* Be₃FeIr₂Os₂ (space group P2/m): ML-r2SCAN K_0 263 GPa
* Mg₄PtAu₃ (space group P6₃/mcm): ML-r2SCAN K_0 97 GPa
* Ca₈MgN₄ (space group I4/m): ML-r2SCAN K_0 45 GPa
* Al2Hf3MoO12 (space group Cmmm): ML-r2SCAN K_0 224 GPa
* HfNb₃B₄ (space group Pmm2): ML-r2SCAN K_0 251 GPa
* ZnGaPO (space group R3m): ML-r2SCAN K_0 105 GPa
* Ga4Mn12GeN15 (space group R3m): ML-r2SCAN K_0 155 GPa
* NaBaPO₄ (space group P3m1): ML-r2SCAN K_0 64 GPa
* LiCa₂ICl₄ (space group P1̄): ML-r2SCAN+rVV10 K_0 18 GPa
* Dy₂Fe₄SiSnP₂ (space group Cmme): ML-r2SCAN K_0 106 GPa
* NaMg₂₉Zr₂Ta₆Sb₂ (space group I4/m): ML-r2SCAN K_0 56 GPa
* RbFeAsO₄ (space group Cm): ML-r2SCAN+rVV10 K_0 52 GPa